Estimates from a network trained on simulations for known or invented materials:

With ML-HSE06, we obtain for Co on Se's site in Gd(OH)Se in P21/m (remark: further charges may be stable) a transition level above valence band (0/-1) of 2.0 eV.
With ML-HSE06, we obtain for a vacant oxygen site (VO) in LaPtNbO$_{6}$ in Pc (remark: further charges may be stable) a transition level above valence band (0/-1) of 1.9 eV.
With ML-HSE06, we obtain for manganese on the zirconium site (MnZr) in Ga$_{2}$Zr$_{2}$O$_{7}$ in Fd-3m (remark: further charges may be stable) a transition level above valence band (0/-1) of 2.0 eV.
With ML-DD-RSH-CAM, we obtain for palladium on the tin site (PdSn) in ZnSnSbAs in Cc (remark: further charges may be stable) a transition level above valence band (0/-1) of 0.2 eV.
With ML-r²SCAN with HSE06 band edges, we obtain for gallium on the nitrogen site (GaN) in gallium nitride in F-43m (remark: further charges may be stable) a transition level above valence band (0/-1) of 2.6 eV.
Calculations on antimony on the gallium site (SbGa) in Sr$_{3}$GaSb$_{3}$ in Cmce with ML-HSE06 (remark: further charges may be stable) yield a transition level above valence band (0/-1) of 0.7 eV.
Calculations on a vacant silicon site (VSi) in NaLiSiB$_{3}$ in R-3m with ML-DD-RSH-CAM (remark: further charges may be stable) yield a transition level above valence band (0/-1) of 1.9 eV.
With ML-HSE06, we obtain for the oxygen self-interstitial (O$_\text{i}$) in K$_{2}$WO$_{3}$ in P-3 (remark: further charges may be stable) a transition level above valence band (0/-1) of 1.6 eV.
With ML-r²SCAN with HSE06 band edges, we obtain for carbon on the oxygen site (CO) in tetragonal double perovskite Sr$_{2}$GaSbO$_{6}$ (remark: further charges may be stable) a transition level above valence band (0/-1) of 2.9 eV.
Calculations on chlorine on the oxygen site (ClO) in calcium tungstate in P2$_{1}$/c with ML-HSE06 (remark: further charges may be stable) yield a transition level above valence band (0/-1) of 4.3 eV.
With ML-r²SCAN with HSE06 band edges, we obtain for a vacant potassium site (VK) in KCu$_{2}$PS$_{4}$ in Pmn2$_{1}$ (remark: further charges may be stable) a transition level above valence band (0/-1) of 0.2 eV.
Calculations on lithium on the magnesium site (LiMg) in BaMgTe$_{2}$ in Pnma with ML-DD-RSH-CAM (remark: further charges may be stable) yield a transition level above valence band (0/-1) of 0.3 eV.
With ML-HSE06, we obtain for a vacant nitrogen site (VN) in Sr$_{3}$AlWN$_{5}$ in P1 (remark: further charges may be stable) a transition level above valence band (0/-1) of 3.1 eV.
Calculations on a vacant sulfur site (VS) in PbAgSF in P4/nmm with ML-r²SCAN+rVV10 with HSE06 band edges (remark: further charges may be stable) yield a transition level above valence band (0/-1) of 1.8 eV.
With ML-r²SCAN+rVV10 with HSE06 band edges, we obtain for Ni on Sn's site in Sn(IO3)4 in P-1 (remark: further charges may be stable) a transition level above valence band (0/-1) of 1.2 eV.
Calculations on chlorine on the oxygen site (ClO) in zirconium selenite in P2$_{1}$/c with ML-r²SCAN with HSE06 band edges (remark: further charges may be stable) yield a transition level above valence band (0/-1) of 3.4 eV.